Output of a DFT surrogate for real and hypothetical materials (not calculations)

ML-DFT (r2SCAN) predicts that YB4Al8 (#139) has an elastic shear modulus of 92 GPa.